Machine-learning estimates, not calculations

We ran ML-predicted r²SCAN+rVV10 on NbSi2(10-10) deposited on Ta(110) and found that its work of separation per unit area is 5.26 J/m².